Learned estimates of DFT results (not calculations):

ML-r²SCAN+rVV10 with HSE06 band edges gives Cmcm HfGe2(010) on Ia-3 Lu2O3(110) (remark: this method failed a lab check) a p-SBH of 4.28 eV.
ML-DFT (r2SCAN) gives intermetallic Ti8TaFe2 (C2/m, No. 12) a density of states at the Fermi level of 0.89 per eV per atom.
ML-r²SCAN with HSE06's shift gives glassy Al0.59Si0.41O1.177N0.352 (remark: a learned potential made the glass; this method failed a lab check) a n(633 nm) of 1.716.
ML-DFT (r2SCAN) predicts that intermetallic Ca2CuPtSn4 (Amm2, No. 38) has an elastic modulus c44 of 22.5 GPa.
ML-DFT (r2SCAN) gives intermetallic SnAu4Ga (F-43m, No. 216) a vm of 1.195 km s⁻¹.
ML-r²SCAN+rVV10 gives PdGa2SiS6 (P-3m1, No. 164) a magnetization M of 0.000 μB/atom.
ML-DFT (r2SCAN) predicts that the lithium tungsten selenide LiW6Se8 (R-3, No. 148) has a Debye temperature TD of 178 K.
ML-r²SCAN+rVV10 and r²SCAN gives the strontium zinc selenide SrZnSe2 (P3m1, No. 156) a piezoelectric stress coefficient e33 maximized over crystal orientation of 0.42 C/m2.